Estimates from a network trained on simulations for known or invented materials (not calculations):

| formula | space group | functional | product of electrical resistivity ρ and carrier mean free path λ [×10⁻¹⁶ Ω m²] |
|---|---|---|---|
| Pd₈AlSb₂ | Immm | ML-DFT (r2SCAN) | 17 |
| CaAsGe₂ | Pnma | ML-DFT (r2SCAN) | 32 |
| Ba₃IrZn₂ | Pnma | ML-DFT (r2SCAN) | 41 |
| TeIrGe | P-62m | ML-DFT (r2SCAN) | 27 |
| HfGe | Cmcm | ML-DFT (r2SCAN) | 22 |
| SnRhIr₆ | P4/mmm | ML-DFT (r2SCAN) | 8 |
| HoNiO₃ (holmium nickelate) | R-3m | ML-r2SCAN+U | 47 |
| La2Pd6Sb | Cmmm | ML-DFT (r2SCAN) | 21 |
| Zr2SbSn | P21/m | ML-DFT (r2SCAN) | 23 |
| Ta₄CuZn | I422 | ML-DFT (r2SCAN) | 13 |
| Yb2AcInO | P4/mmm | ML-DFT (r2SCAN) | 35 |
| NiPt4 | Immm | ML-DFT (r2SCAN) | 7 |